Machine-learning estimates, not calculations

estimated HSE06 predicts that a silicon atom occupying a zirconium lattice site paired with a nickel interstitial defect (Si<sub>Zr</sub>–Ni<sub>i</sub>) in monoclinic ZrO<sub>2</sub> [No. 14] has a binding energy E<sub>b</sub> (Si<sub>Zr</sub><sup>2-</sup> + Ni<sub>i</sub><sup>0</sup> ⇌ (Si<sub>Zr</sub>–Ni<sub>i</sub>)<sup>2-</sup>, positive means attraction) of 1.28 eV. ML-predicted r2SCAN gives Co migration by the interstitial mechanism in InGaAs2 [P-4m2] (ordered zinc-blende, charge +2) a migration barrier of 0.43 eV. surrogate HSE06 gives Sn on C's site next to interstitial Co in C [Fd-3m] a binding energy E<sub>b</sub> (neutral pair from neutral constituents, positive means attraction) of 0.3 eV. ML-HSE06 predicts that an indium atom occupying a hafnium lattice site paired with a zirconium vacancy (In<sub>Hf</sub>–V<sub>Zr</sub>) in ordered Hf<sub>0.5</sub>Zr<sub>0.5</sub>O<sub>2</sub> [No. 7] (ordered alloy structure) (remark: shallow levels aren't counted) has a double acceptor level (1-/2-) above E<sub>v</sub> of 1.84 eV. ML-HSE06 predicts that an aluminum atom occupying a titanium lattice site paired with a potassium interstitial defect (Al<sub>Ti</sub>–K<sub>i</sub>) in anatase TiO<sub>2</sub> [No. 141] has a binding energy E<sub>b</sub> (Al<sub>Ti</sub><sup>1-</sup> + K<sub>i</sub><sup>1+</sup> ⇌ (Al<sub>Ti</sub>–K<sub>i</sub>)<sup>0</sup>, positive means attraction) of 0.32 eV. ML-estimated HSE06 predicts that a tantalum atom occupying a hafnium lattice site paired with a titanium atom occupying a hafnium lattice site (Ta<sub>Hf</sub>–Ti<sub>Hf</sub>) in monoclinic HfO<sub>2</sub> [No. 14] (remark: shallow levels aren't counted) has a triple acceptor level (2-/3-) above E<sub>v</sub> of 5.63 eV. ML-predicted HSE06 gives interstitial manganese (Mn<sub>i</sub>) diffusion in bixbyite Y<sub>2</sub>O<sub>3</sub> [No. 206] (charge state +1) a migration barrier of 0.83 eV. ML-estimated HSE06 gives a sulfur atom occupying an oxygen lattice site paired with a scandium atom occupying a gallium lattice site (S<sub>O</sub>–Sc<sub>Ga</sub>) in ZnGaInO<sub>4</sub> [No. 10] (ordered alloy structure) a binding energy E<sub>b</sub> (S<sub>O</sub><sup>4+</sup> + Sc<sub>Ga</sub><sup>0</sup> + h⁺ ⇌ (S<sub>O</sub>–Sc<sub>Ga</sub>)<sup>5+</sup>, positive means attraction) of 0.3 eV. ML-HSE06 gives a niobium atom occupying a germanium lattice site paired with a native germanium interstitial (Nb<sub>Ge</sub>–Ge<sub>i</sub>) in alpha-quartz GeO<sub>2</sub> a binding energy E<sub>b</sub> (Nb<sub>Ge</sub><sup>1+</sup> + Ge<sub>i</sub><sup>0</sup> ⇌ (Nb<sub>Ge</sub>–Ge<sub>i</sub>)<sup>1+</sup>, positive means attraction) of 0.96 eV. ML-predicted HSE06 predicts that a carbon atom occupying an arsenic lattice site paired with a chlorine atom occupying an arsenic lattice site (C<sub>As</sub>–Cl<sub>As</sub>) in zinc-blende GaAs (remark: shallow levels aren't counted) has an acceptor level (0/1-) above E<sub>v</sub> of 1.21 eV. estimated HSE06 gives a magnesium atom occupying an aluminum lattice site paired with a phosphorus atom occupying a lanthanum lattice site (Mg<sub>Al</sub>–P<sub>La</sub>) in rhombohedral perovskite AlLaO<sub>3</sub> a binding energy E<sub>b</sub> (Mg<sub>Al</sub><sup>0</sup> + P<sub>La</sub><sup>2+</sup> ⇌ (Mg<sub>Al</sub>–P<sub>La</sub>)<sup>2+</sup>, positive means attraction) of 0.78 eV. surrogate HSE06 gives a tin atom occupying a gallium lattice site paired with a zirconium atom occupying a gallium lattice site (Sn<sub>Ga</sub>–Zr<sub>Ga</sub>) in wurtzite GaN [No. 186] a binding energy E<sub>b</sub> (Sn<sub>Ga</sub><sup>1+</sup> + Zr<sub>Ga</sub><sup>1+</sup> ⇌ (Sn<sub>Ga</sub>–Zr<sub>Ga</sub>)<sup>2+</sup>, positive means attraction) of -0.45 eV. estimated HSE06 predicts that a silver atom occupying an aluminum lattice site paired with a titanium atom occupying an aluminum lattice site (Ag<sub>Al</sub>–Ti<sub>Al</sub>) in alpha-Al<sub>2</sub>O<sub>3</sub> has a binding energy E<sub>b</sub> (Ag<sub>Al</sub><sup>0</sup> + Ti<sub>Al</sub><sup>1+</sup> ⇌ (Ag<sub>Al</sub>–Ti<sub>Al</sub>)<sup>1+</sup>, positive means attraction) of 0.4 eV. surrogate HSE06 gives an indium atom occupying a lanthanum lattice site paired with a titanium atom occupying a lanthanum lattice site (In<sub>La</sub>–Ti<sub>La</sub>) in hexagonal La<sub>2</sub>O<sub>3</sub> a binding energy E<sub>b</sub> (In<sub>La</sub><sup>1+</sup> + Ti<sub>La</sub><sup>1+</sup> ⇌ (In<sub>La</sub>–Ti<sub>La</sub>)<sup>2+</sup>, positive means attraction) of 0.22 eV. ML-r2SCAN gives K migration by the interstitial mechanism in InP [F-43m] (zinc-blende, charge +1) a migration barrier of 1.17 eV. ML-predicted HSE06 gives Mo on Ga's site next to interstitial O in β-Ga2O3 [C2/m] (remark: shallow levels aren't counted) a donor level (1+/0) above E<sub>v</sub> of 2.63 eV.